Read every value below as a machine-learned estimate of what the stated method would give, not as a calculation or measurement. Some random noise has been added.

The short answer is that the ML-predicted r2SCAN+rVV10 relaxed work of separation for Pb(111) on La2SiO5(100) (X1 oxyorthosilicate structure) with F at 13.3 atoms per nm² where the two meet (remark: this method failed a lab check: a work of adhesion's change between two substrates) is 1.4 J/m².
For reference, the ML-predicted r2SCAN separation energy per unit area (after relaxation, impurity kept on the side that minimizes the energy) for the In(101)/rhombohedral MoB2-type MoB2(10-14) interface after the addition of 4.3e14 B atoms per square centimetre (remark: not checked against measurements) is about 1.43 J/m2.
For the Fe(110)/rock salt-type CaO(001) interface with 12.3 F atoms per square nanometre (remark: not checked against measurements), the ML-predicted r2SCAN work of adhesion (energy per area to part the interface into relaxed surfaces, leaving the impurity where the energy is lower) is about 0.4 J/m².
Using ML-predicted r2SCAN, we find that the work of adhesion (energy per area to part the interface into relaxed surfaces, leaving the impurity where the energy is lower) for the K(110)/calcium hexaboride-type YB6(111) stack with 8.3 atoms of Al per square nanometre between the layers (remark: not checked against measurements) is 0.9 J/m2.
For the RuAl(110)/YB2(10-11) (aluminium diboride structure) boundary decorated with 11.6 atoms of N per square nanometre (remark: this method has passed no lab check, and failed one on pairs that react), ML-predicted r2SCAN+rVV10 gives the impurity-modified work of separation as 1.98 J/m².
In ML-predicted r2SCAN, the work of adhesion (energy per area to part the interface into relaxed surfaces, leaving the impurity where the energy is lower) associated with Co(0001) on Al-ended 211 MAX-type Ti2AlC(0001) with a sheet density of 4.1e14 B atoms per cm² where the two meet (remark: not checked against measurements) is 4.20 J/m².
ML-predicted r2SCAN+rVV10 | an interface holding an amount of H equivalent to 1/2 ML between Ni(001) and ilmenite-type MgTiO3(10-14) (remark: this method failed a lab check: a work of adhesion's change between two substrates) | interfacial work of separation (both surfaces relaxed, impurity retained by the one that binds it more strongly) | about 1.2 J/m²
System: CuAu(101) on TiSi2(010) (C49 structure) with B impurities at 9.6e14 cm⁻² between them (remark: not checked against measurements); functional: ML-predicted r2SCAN; interfacial work of separation: 1.8 J/m².
The ML-predicted r2SCAN value of the work of separation after relaxation for a film of La(001) on Hf-ended SrHfO3(101) (orthorhombic perovskite structure) with B at 3.8 atoms per nm² at the interface (remark: not checked against measurements) is 1.4 J/m2.
ML-predicted r2SCAN+rVV10 predicts the interfacial work of separation (both surfaces relaxed, impurity retained by the one that binds it more strongly) for the Au(111)/scheelite-type BaWO4(001) stack with 2/3 ML of S between the layers (remark: this method failed a lab check: a work of adhesion's change between two substrates) to be 0.6 J/m².
According to ML-predicted r2SCAN+rVV10, the interfacial work of separation for the Cr(110)/TiSi-ended Ti5Si3(10-11) (Mn5Si3 structure) interface with 0.80 ML of Cl (remark: this method has passed no lab check, and failed one on pairs that react) equals about 1.48 J/m².
Using ML-predicted r2SCAN, we find that the relaxed work of separation (impurity left on the energetically preferred surface) for the Zn(0001)-on-LaScO3(100) (orthorhombic perovskite structure) interface carrying F at 0.50 monolayer coverage (remark: not checked against measurements) is 1.7 J/m².
If you need the work of separation after relaxation for the Ca(111)/C-ended tungsten carbide-type WC(0001) interface with B at an areal density of 11.6 nm^-2 (remark: not checked against measurements), ML-predicted r2SCAN gives 1.8 J/m².
For the Pt(001)/rutile-type IrO2(110) interface with F at 10.0 atoms per nm² (remark: not checked against measurements), the relaxed adhesion energy (work per area to split the interface, minimized over which surface keeps the impurity) expected from ML-predicted r2SCAN is 1.26 J/m².
What does ML-predicted r2SCAN+rVV10 give for the interfacial work of separation (both surfaces relaxed, impurity retained by the one that binds it more strongly) of the Sb(0001)/La2O3(0001) (A-type sesquioxide structure) interface with 1.3e15 atoms/cm² of S (remark: this method failed a lab check: a work of adhesion's change between two substrates)? about 0.4 J/m2.
For rock salt-type ZrC(110) coated with Mo(110), with 4.8 F atoms per square nanometre at the boundary (remark: not checked against measurements), the relaxed adhesion energy (work per area to split the interface, minimized over which surface keeps the impurity) expected from ML-predicted r2SCAN is 2.1 J/m².
Density functional theory with ML-predicted r2SCAN+rVV10 puts the film-substrate work of separation (including relaxation, with the impurity remaining on the surface where it is more stable) for the Sn(100)/rock salt-type HfN(001) interface after the addition of S at a coverage of 2/3 ML (remark: this method has passed no lab check, and failed one on pairs that react) at 0.77 J/m2.
